# Estimates from a network trained on simulations for real and hypothetical materials (not first-principles results)

ML-r2SCAN predicts that Sc₁₂Co₆Ga (Im-3) has an imaginary part of the interband dielectric function at 0.5 eV of 51.

ML-r2SCAN gives SrMg₂Pd₂ (I4/mmm) an imaginary part of the interband dielectric function at 0.5 eV of 55.

ML-r2SCAN predicts that Ca₃Si₅ (P-62c) has an imaginary part of the interband dielectric function at 0.5 eV of 24.4.

ML-r2SCAN gives Y₃CrGa₃Ge₂ (P-62m) an imaginary part of the interband dielectric function at 0.5 eV of 22.9.

ML-r2SCAN gives Ti2NbMo5 (I4/mmm) an imaginary part of the interband dielectric function at 0.5 eV of 78.

ML-r2SCAN predicts that Ca₅Ga₃ (P4/ncc) has an imaginary part of the interband dielectric function at 0.5 eV of 56.

ML-r2SCAN gives HfTa2Sb (Cmcm) an imaginary part of the interband dielectric function at 0.5 eV of 54.

ML-r2SCAN gives Si3Ag4Mg4 (Immm) an imaginary part of the interband dielectric function at 0.5 eV of 37.9.

ML-r2SCAN predicts that Ba₃MgAu₅ (P-62m) has an imaginary part of the interband dielectric function at 0.5 eV of 50.

ML-r2SCAN gives In₄Ni₈Sb₂Au₁₁ (C2/m) an imaginary part of the interband dielectric function at 0.5 eV of 103.

ML-r2SCAN gives MnAgSn (F-43m) an imaginary part of the interband dielectric function at 0.5 eV of 29.2.

ML-r2SCAN predicts that Cu₂Bi (Fd-3m) has an imaginary part of the interband dielectric function at 0.5 eV of 44.3.

ML-r2SCAN gives CaMgPd (P-62m) an imaginary part of the interband dielectric function at 0.5 eV of 70.

ML-r2SCAN predicts that Sc₃Pd₂Ga₄ (C2/m) has an imaginary part of the interband dielectric function at 0.5 eV of 48.

ML-r2SCAN gives Y₂PtAu₃Mn₄ (P-4m2) an imaginary part of the interband dielectric function at 0.5 eV of 70.

ML-r2SCAN predicts that Sr2NbZn4Ga3 (P-4m2) has an imaginary part of the interband dielectric function at 0.5 eV of 49.

ML-r2SCAN predicts that TiScMn (Imma) has an imaginary part of the interband dielectric function at 0.5 eV of 58.

ML-r2SCAN predicts that In₃Cu₄GeAu₅ (I4mm) has an imaginary part of the interband dielectric function at 0.5 eV of 118.

ML-r2SCAN predicts that Sb2NbPd8 (C2/m) has an imaginary part of the interband dielectric function at 0.5 eV of 66.

ML-r2SCAN predicts that YAlSn₅ (Cmmm) has an imaginary part of the interband dielectric function at 0.5 eV of 139.

ML-r2SCAN predicts that Ba5Mg4In (P4/mmm) has an imaginary part of the interband dielectric function at 0.5 eV of 57.

ML-r2SCAN+rVV10 predicts that SrPd₄Bi₄ (I4/m) has an imaginary part of the interband dielectric function at 0.5 eV of 53.

ML-r2SCAN predicts that Sr₂Pd₃Ge₅ (Ibam) has an imaginary part of the interband dielectric function at 0.5 eV of 86.

ML-r2SCAN predicts that Sr₂ZnGa₄Al₃ (P-4m2) has an imaginary part of the interband dielectric function at 0.5 eV of 43.8.